Machine-learning estimates, not calculations

Formula & Theory & Remark & Ideal work of separation [J m-2] \\
\hline
P6/mmm LaCu$_2$(10$\bar{1}$1)/P6$_3$/mmc Mg(10$\bar{1}$0) & estimated r2SCAN+rVV10 & - & 1.8 \\
I4/m Nb5Se4(110) on Pm-3m Ti3AlN(110) & estimated r2SCAN+rVV10 & - & 2.6 \\
Fm-3m ScS(100) on P63mc CdSe(11-20) & estimated r2SCAN+rVV10 & this method failed a lab check: work of separation & 0.58 \\
Pm$\bar{3}$m SrTl(100)/Fm$\bar{3}$m Mg$_2$Sn(111) & estimated r2SCAN+rVV10 & this method failed a lab check: work of separation & 1.15 \\
P6$_3$/mmc Ho(0001)/Fm$\bar{3}$m NiSi$_2$(110) & estimated r2SCAN+rVV10 & - & 3.48 \\
P$\bar{6}$m2 MoP(10$\bar{1}$0)/P2$_1$/m TaSe$_3$(10$\bar{1}$) & estimated r2SCAN+rVV10 & - & 0.32 \\
R-3m Ba3Nb2O8(0001) on P63/mmc K3Sb(0001) & estimated r2SCAN+rVV10 & - & 0.92 \\
Pnnm PtGe$_2$(101)/P6/mmm MgB$_2$(10$\bar{1}$1) & estimated r2SCAN+rVV10 & - & 2.29 \\
I4/mcm Hf$_2$Si(001)/Fm$\bar{3}$m BaS(100) & estimated r2SCAN+rVV10 & this method failed a lab check: work of separation & 1.28 \\
Ni(111) on top of Re-ended ReB$_2$(0001) & estimated r2SCAN+rVV10 & this method has passed no lab check, and failed one on pairs that react & 5.16 \\
P63/mmc Ti2AlC(0001) on Pnma Pd3B(001) & estimated r2SCAN+rVV10 & - & 4.39 \\
Cmcm ScGe$_2$(010)/Cmc2$_1$ Rb$_2$S$_3$(010) & estimated r2SCAN+rVV10 & this method failed a lab check: work of separation & 2.01 \\
Pm$\bar{3}$m TaIr$_3$(111)/Fm$\bar{3}$m Al(100) & estimated r2SCAN+rVV10 & - & 4.62 \\
Fm$\bar{3}$m NdSb(100)/I4/mmm CaO$_2$(001) & estimated r2SCAN+rVV10 & this method failed a lab check: work of separation & 3.9 \\
R3m MoS2(0001) on Cmcm CaPtO3(010) & estimated r2SCAN+rVV10 & - & 0.82 \\
Pmmn CuTe(001)/Fd$\bar{3}$m Ge(110) & estimated r2SCAN+rVV10 & this method failed a lab check: work of separation & 0.43 \\